film of Ni3Cu on a-SiO2 | ML-r²SCAN (remark: a learned potential made the glass) | unrelaxed work of separation 0.72 J/m²
Y6RuGa2 in P-62m, No. 189 | ML-HSE | estimated band gap 0.00 eV
Hf-Lu-O-N glass (cation ratio Hf:Lu = 79:21, N/(N+O) = 0.33) | ML-r2SCAN+rVV10 (remark: a learned potential made the glass) | Young's modulus 152 GPa
ZnZr4N2S in P-6m2, No. 187, (10-10) surface | ML-r²SCAN | Ead of N using r²SCAN -2.11 eV